Machine-learning estimates for materials that may not exist (not first-principles results)

Within ML-r2SCAN+rVV10, tetragonal GeO2 (100) on cubic TaN (100), lattice match 2 (remark: this method failed a lab check) is found to have an interface separation energy of 2.6 J/m².
Sn (101) on Fe4N (100) was studied in ML-r2SCAN+rVV10 (remark: this method failed a lab check), where its interface separation energy equals 2.7 J/m².
Within ML-r2SCAN+rVV10, YSb (100) on CoPt (001) (remark: this method failed a lab check) is found to have an interface separation energy of 2.6 J/m².
Within ML-r2SCAN+rVV10, SrRuO3 (010) on RuTe2 (100) (remark: this method failed a lab check) is found to have an interface separation energy of 1.3 J/m².
Ca4Sb2O (001) on Ge (111) was studied in ML-r2SCAN+rVV10 (remark: this method failed a lab check), where its interface separation energy equals 1.0 J/m².
Within ML-r2SCAN+rVV10, TaAs2 (20-1) on InGaAs2 (100) [zincblende (110)] (remark: this method failed a lab check) is found to have an interface separation energy of 1.0 J/m².
Within ML-r2SCAN+rVV10, BaMoO3 (111) on Zr2InN (0001), lattice match 2 (remark: this method failed a lab check) is found to have an interface separation energy of 3.3 J/m².
Nb4O5 (201) on AlF3 (11-20), lattice match 2 was studied in ML-r2SCAN+rVV10 (remark: this method failed a lab check), where its interface separation energy equals 1.1 J/m².
Within ML-r2SCAN+rVV10, Ga2AsP (001) [zincblende (100)] on Cu (110), lattice match 3 (remark: this method failed a lab check) is found to have an interface separation energy of 2.2 J/m².
Ba3W2O9 (01-12) on MgPSe3 (0001) was studied in ML-r2SCAN+rVV10 (remark: this method failed a lab check), where its interface separation energy equals 0.3 J/m².
Within ML-r2SCAN+rVV10, Cs2SnCl6 (111) on hexagonal ZnS (0001)A [4H polytype], lattice match 2 (remark: this method failed a lab check) is found to have an interface separation energy of 0.3 J/m².
V3Sn (100) on Ag2BaS2 (0001) was studied in ML-r2SCAN+rVV10 (remark: this method failed a lab check), where its interface separation energy equals 2.1 J/m².
HfSe3 (001) on LaN (100) was studied in ML-r2SCAN+rVV10 (remark: this method failed a lab check), where its interface separation energy equals 0.8 J/m².
Within ML-r2SCAN+rVV10, I4/mcm W2B(001) on P42/mnm ZnF2(101) (remark: this method failed a lab check) is found to have an interface separation energy of 2.0 J/m².
ZrSi2 (021) on MoP (10-11), lattice match 2 was studied in ML-r2SCAN+rVV10 (remark: this method failed a lab check), where its interface separation energy equals 3.1 J/m².
ScAl3N4 (010) [wurtzite (11-20)] on BiOF (001) was studied in ML-r2SCAN+rVV10 (remark: this method failed a lab check), where its interface separation energy equals 1.6 J/m².
Within ML-r2SCAN+rVV10, MgCu2 (100) on K2Pt (111) (remark: this method failed a lab check) is found to have an interface separation energy of 1.1 J/m².
P-6m2 GaSe(0001) on C2/c SrAl4O7(100) was studied in ML-r2SCAN+rVV10 (remark: this method failed a lab check), where its interface separation energy equals 0.3 J/m².
I-4 Cu2ZnSnSe4(100) on R-3m Sr3V2O8(0001) was studied in ML-r2SCAN+rVV10 (remark: this method failed a lab check), where its interface separation energy equals 0.2 J/m².
Within ML-r2SCAN+rVV10, Hf3Si2 (100) on Nb2O5 (001), lattice match 2 (remark: this method failed a lab check) is found to have an interface separation energy of 2.9 J/m².
Na2PtO2 (011) on Ca2GeO4 (101) was studied in ML-r2SCAN+rVV10 (remark: this method failed a lab check), where its interface separation energy equals 1.4 J/m².
PtCoO2 (0001) on Be (0001) was studied in ML-r2SCAN+rVV10 (remark: this method failed a lab check), where its interface separation energy equals 6.6 J/m².
Within ML-r2SCAN+rVV10, BaF2 (110) on CsAu (110) (remark: this method failed a lab check) is found to have an interface separation energy of 0.5 J/m².
Within ML-r2SCAN+rVV10, Cu2CdSnTe4 (001) on AcOBr (001), lattice match 2 (remark: this method failed a lab check) is found to have an interface separation energy of 0.3 J/m².
Within ML-r2SCAN+rVV10, KF (100) on BaNb4O6 (001) (remark: this method failed a lab check) is found to have an interface separation energy of 1.1 J/m².
Within ML-r2SCAN+rVV10, LaNbO4 (110) on Mo3Al2C (100), lattice match 2 (remark: this method failed a lab check) is found to have an interface separation energy of 1.8 J/m².
Within ML-r2SCAN+rVV10, CaF2 (111) on RbHoSe2 (10-14) (remark: this method failed a lab check) is found to have an interface separation energy of 0.5 J/m².
P4/nmm WO3(001) on P63mc InN(10-10) was studied in ML-r2SCAN+rVV10 (remark: this method failed a lab check), where its interface separation energy equals 0.8 J/m².
Within ML-r2SCAN+rVV10, Cmcm CaSO4(100) on Pnma TlF3(101) (remark: this method failed a lab check) is found to have an interface separation energy of 0.7 J/m².
Sn (100) on CsS (101) was studied in ML-r2SCAN+rVV10 (remark: this method failed a lab check), where its interface separation energy equals 0.4 J/m².
YRh2 (111) on PrN (100) was studied in ML-r2SCAN+rVV10 (remark: this method failed a lab check), where its interface separation energy equals 2.3 J/m².
Ba2CaWO6 (001) on PbCl2 (101), lattice match 2 was studied in ML-r2SCAN+rVV10 (remark: this method failed a lab check), where its interface separation energy equals 0.9 J/m².